The following values are all machine-learning estimates of the named functional's results, rather than calculations or measurements. Some random noise has been added.

Evaluating the segregation energy (dopant energy at the best interface site minus that inside the semiconductor) for the Mo3Si/Ge(001) interface with Sn on the Ge sublattice (remark: an idealized interface) with ML-predicted r2SCAN gives -0.3 eV.
As for the Cd_Ge-Sᵢ associate in diamond-cubic germanium, the binding energy (positive if they attract) (between neutral defects) with ML-predicted HSE06 comes out at 1.1 eV.
With ML-predicted r2SCAN, the interfacial segregation energy for one Ru atom in an interstitial position at the junction of amorphous Y0.8Ta0.2O1.7 and SiGe3(001) (remark: an idealized interface; a learned potential made the glass) is about -0.2 eV.
The short answer is that the ML-predicted r2SCAN bulk-to-interface transfer energy (dopant energy at the best interface site minus that in the semiconductor) for the Zn-on-Si substitution at the boundary between Si(001) and a film of Sc3Si5 (AlB2 type with ordered vacancies) (remark: an idealized interface) is -2.7 eV.
ML-predicted HSE06 predicts the complex binding energy (neutral defects, energy cost of separating the pair) for an antimony–chlorine defect pair (Sb_Si–Cl_i) in Si to be about 1.35 eV.
The segregation energy (negative when the best interface site is more stable than a site inside the semiconductor) for a substitutional Al atom where V3Si (A15) meets SiGe(001) (remark: an idealized interface), according to ML-predicted r2SCAN, is -0.96 eV.
ML-predicted HSE06 predicts the pairing energy for neutral defects (energy released on pairing) for a N–La defect pair (Nᵢ–La_Ge) in zincblende Si₀.₅Ge₀.₅ (ordered alloy) to be 2.53 eV.
The ML-predicted HSE06 prediction for the pair binding energy for neutral pair from neutral constituents (energy cost of separating the pair) of the Sc_La-F_O associate in rhombohedral lanthanum aluminate is 0.80 eV.
With exchange and correlation described by ML-predicted HSE06, the trap binding energy (last interstitial only, all species neutral, positive if trapped) for the H interstitial trapped by a vacancy decorated with one Se on adjacent substitutional sites in diamond-cubic germanium is 2.0 eV.
For scheelite-type HfGeO4(001) coated with Ag(001), with S impurities at 4.3e14 cm⁻² at the boundary (remark: not checked against measurements), ML-predicted r2SCAN gives the interfacial work of separation (both surfaces relaxed, impurity retained by the one that binds it more strongly) as 0.3 J/m2.
Turning to Cu(001) in contact with rock salt-type TiN(001) across an interface containing O at a coverage of 2/3 ML (remark: not checked against measurements), the ML-predicted r2SCAN separation energy per unit area (after relaxation, impurity kept on the side that minimizes the energy) amounts to about 1.6 J/m2.
